Crystal, Symmetry, Functional, Elastic constant (C44) [GPa]
Zr6C3OBr2, C2/m, ML-r²SCAN, 83.6
MnCrMg4, Cmmm, ML-r²SCAN, 61.1
Sr2Ru2Si2N, C2/m, ML-r²SCAN, 55.2
AlSn, R3̄m, ML-r²SCAN, 26.6
La₄CNF₂, P2/m, ML-r²SCAN, 52.9
BaSrAl4, F-43m, ML-r²SCAN, 36.0
K2CuVS4, P3m1, ML-r2SCAN+rVV10, 6.7
AgCu2MnSe4, C2/m, ML-r²SCAN, 14.3
LaRu₂SbC, Cmcm, ML-r²SCAN, 52.7
Ba₄NbCu₃O₉, Pm3̄n, ML-r²SCAN, 54.2
ErBa₄Ag, F4̄3m, ML-r²SCAN, 6.9
Sr₂La₂Sn₁₃Pd₉, Cmm2, ML-r²SCAN, 30.0